Estimates, from a fitted model

ML-estimated shear modulus [GPa]
zinc chromate = 38.0
Al7B6Ru10 = 117
BaV = 9.4
Pd0.15Au0.85 = 33.7
Cs0.6Na0.4F = 14.3
Cd3Sb1.99Te0.01 = 12.8
molybdenum monocarbide = 238
RbTi3Br13 = 5.4
Ni2Ga10O17 = 82
Sm2BaFe2O7 = 72
Zn2Si = 51
Tb2Rb3Br6Cl3 = 8.4
Cr0.4Re0.6O2 = 111
Bi0.03Tb0.97I3 = 8.4
MoPtTi = 84
Zr2.4Ni2Sn0.6 = 53